Within ML-DFT (r2SCAN), Pd2Ho2O7 in Fd-3m is found to have an electron Frohlich coupling of 1.2.
orthorhombic BeF$_2$ in Ibam was studied in ML-r²SCAN+rVV10 and r²SCAN, where its electron Frohlich coupling equals 2.4.
Within ML-r²SCAN+rVV10 and r²SCAN, LiCd2GaSe4 in I-42m is found to have an electron Frohlich coupling of 0.5.
Within ML-r²SCAN+rVV10 and r²SCAN, C5Br8LiNO4 in P1 is found to have an electron Frohlich coupling of 5.
Ag2MgSiTe4 in I-42m was studied in ML-r²SCAN+rVV10 and r²SCAN, where its electron Frohlich coupling equals 0.20.
Within ML-DFT (r2SCAN), orthorhombic CdBeNa$_6$Rb$_6$S$_8$ in Pmma is found to have an electron Frohlich coupling of 2.2.
tetragonal SnCdAg$_2$Te$_4$ in I$\bar{4}$ was studied in ML-r²SCAN+rVV10 and r²SCAN, where its electron Frohlich coupling equals 0.09.
triclinic Ac$_3$SbO$_7$ in P$\bar{1}$ was studied in ML-DFT (r2SCAN), where its electron Frohlich coupling equals 2.3.
Within ML-DFT (r2SCAN), BaCaCuF6 in Imma is found to have an electron Frohlich coupling of 18.
orthorhombic CoGa$_4$O$_7$ in Ibam was studied in ML-r²SCAN+rVV10 and r²SCAN, where its electron Frohlich coupling equals 1.2.
Lu2SnO5 in P21/c was studied in ML-DFT (r2SCAN), where its electron Frohlich coupling equals 1.8.
monoclinic Ta$_2$Zn$_3$O$_8$ in C2/c was studied in ML-DFT (r2SCAN), where its electron Frohlich coupling equals 2.1.
Within ML-DFT (r2SCAN), monoclinic ordered Al$_5$Te$_{0.75}$S$_{2.25}$P$_3$ in Pm is found to have an electron Frohlich coupling of 0.6.
Within ML-DFT (r2SCAN), stannite SnCdAg$_2$S$_4$ is found to have an electron Frohlich coupling of 0.32.
Within ML-DFT (r2SCAN), Mg2TlIn2Pb2F19 in C2/m is found to have an electron Frohlich coupling of 7.
Within ML-DFT (r2SCAN), hexagonal ZnCaOS in P6$_3$mc is found to have an electron Frohlich coupling of 1.2.
rhombohedral PdMgBa$_3$O$_6$ in R$\bar{3}$c was studied in ML-DFT (r2SCAN), where its electron Frohlich coupling equals 6.
tetragonal GaBe$_2$CuSe$_4$ in I$\bar{4}$2m was studied in ML-DFT (r2SCAN), where its electron Frohlich coupling equals 0.35.
orthorhombic ZnBe$_3$Rb$_8$F$_{16}$ in Pnma was studied in ML-DFT (r2SCAN), where its electron Frohlich coupling equals 6.
tetragonal ordered BaZr$_{0.5}$Ti$_{0.5}$N$_2$ in P4mm was studied in ML-DFT (r2SCAN), where its electron Frohlich coupling equals 1.2.
Within ML-r²SCAN+rVV10 and r²SCAN, orthorhombic Sn$_4$LiGe$_2$As$_9$ in P2$_1$2$_1$2$_1$ is found to have an electron Frohlich coupling of 0.14.
monoclinic KCO$_2$S$_5$ in P2$_1$/c was studied in ML-DFT (r2SCAN), where its electron Frohlich coupling equals 6.
Within ML-DFT (r2SCAN), CdZn3S4 in Pmn21 is found to have an electron Frohlich coupling of 0.5.
Within ML-DFT (r2SCAN), YSeF in P4/nmm is found to have an electron Frohlich coupling of 1.4.